Rough figures, taken from calculations and perturbed at random

## HfZrO4 (Pc), Ca interstitial, q = +2, ordered ferroelectric
approximate r2SCAN results
remark: r2SCAN's barrier changed by +0.34 eV from the smaller supercell to the larger, so it may not be converged in the cell's size
diffusion barrier (along [1 0 0]): 1.77 eV

## bixbyite In2O3, Cu interstitial in charge state +2, unpaired electrons: 1
approximate r2SCAN results
migration barrier (in all three dimensions): 0.21 eV

## ZrSiO4 (I41/amd), migration of interstitial Co, zircon-type, charge +1, unpaired electrons: 2
approximate r2SCAN results
remark: By the program's test, r2SCAN's top is a crossing of two electronic states, and not a smooth saddle
diffusion barrier (along [0 0 1]): 0.42 eV

## Si (Fd-3m), +1 state of F interstitial, diamond-cubic
approximate r2SCAN results
remark: At the lowest form or the saddle a carrier is only weakly bound, and spreads over much of the supercell
rate-limiting migration barrier (in all three dimensions): 1.59 eV

## 4H-SiC, Al_Si-V_Si pair with charge -1, unpaired electrons: 2
approximate r2SCAN results
migration energy (within the (0 0 1) plane): 4.76 eV

## rock-salt TiC, Ga(Ti) diffusing via V(Ti)
approximate r2SCAN results
remark: The search reached its limit of time before it had tried every likely hop, so a lower path is likelier than usual; In r2SCAN the search met a form with two or more host atoms on other elements' sites, 3.9 eV under the path's top; The C atoms round a vacancy of Ti can bond to each other in many ways, of which a search meets only some
migration barrier (in all three dimensions): 6.85 eV

## Sc2O3, +2 state of Mo_i, bixbyite, unpaired electrons: 2
approximate r2SCAN results
migration barrier (in all three dimensions): 2.64 eV

## BN, As_N + V_N complex, q = +1, zinc-blende
approximate r2SCAN results
activation energy for migration (in all three dimensions): 6.86 eV

## TiO2 (I41/amd), F_i^-1, anatase
approximate HSE06 results
long-range migration barrier (in all three dimensions): 0.06 eV

## SnO2 (P42/mnm), vacancy-mediated Mg diffusion, rutile, on Sn's site, paired with a vacancy of Sn, charge -6
approximate HSE06 results
remark: r2SCAN's barrier changed by -0.51 eV from the smaller supercell to the larger, so it may not be converged in the cell's size; The guest and the vacancy have formal charges of one sign, so they may repel, and be kept together only by the definition; In r2SCAN a form with the empty site further from the guest, or the host further rearranged, lies up to 1.0 eV below the lowest compact form; In r2SCAN, at the lowest form, a mostly filled level lies 0.35 eV above the host's conduction edge, so with that method's gap the defect may not hold this charge there
migration barrier (in all three dimensions): 1.68 eV

## ZnS (F-43m), Ar in interstitial configuration carrying total charge 0, zinc-blende
approximate r2SCAN results
remark: The lowest form's or the saddle's largest moves, in the smaller cell and then in HSE06, add up to over 0.8 Å, so HSE06's value is less sure
rate-limiting migration barrier (in all three dimensions): 0.26 eV

## NiSi (Pnma), Mo hopping via vacancies, orthorhombic, on Ni's site, paired with a vacancy of Ni
approximate r2SCAN results
hopping barrier for long-range diffusion (along [0 1 0]): 1.59 eV

## MoS2, Br atom at an interstitial site carrying total charge -1, bulk 2H
approximate HSE06 results
remark: r2SCAN's barrier changed by -0.31 eV from the smaller supercell to the larger, so it may not be converged in the cell's size
hopping barrier for long-range diffusion (within the (0 0 1) plane): 0.93 eV